These notes report only estimates from a machine-learned model of what the named methods would give, not calculations or measurements. Some random noise has been added.

This section concerns a layer of In(101) on a substrate of TiSi(001) (FeB structure) with 12.7 atoms of C per square nanometre sandwiched between them (remark: this method has passed no lab check, and failed one on pairs that react), whose relaxed film-substrate work of separation in estimated r2SCAN+rVV10 is 0.8 J/m2.
Note that the estimated r2SCAN segregation energy per atom (most stable interface position minus a position inside the semiconductor) for ScPt3 (relaxed from COD 1523300) on Si(001) with a single C atom replacing Si at the interface (remark: an idealized interface) is -1.0 eV.
This section concerns Nb at an interstitial site at the HfSi/Ge(110) interface (remark: an idealized interface), whose minimum segregation energy (interface minus semiconductor interior, at the most favourable site) in estimated r2SCAN is -3.6 eV.
Estimated HSE06 | a pair of adjacent defects in SiGe (F-43m) comprising the Sc interstitial and an extra Hf atom between lattice sites | pair binding strength (energy by which the neutral pair lies below its separate neutral constituents) | about 1.7 eV
For the work of separation (relaxed, with the impurity staying on whichever surface gives the lower energy) of the Co(0001)/Ti-ended Mn5Si3-type Ti5Si3(0001) boundary decorated with 12.5 atoms/nm² of O (remark: not checked against measurements), estimated r2SCAN yields about 1.5 J/m2.
In this work, the interface segregation energy for P occupying one Si site at the interface that Si(001) forms with Pt2Ge (remark: an idealized interface) at the estimated r2SCAN level is about -0.7 eV.
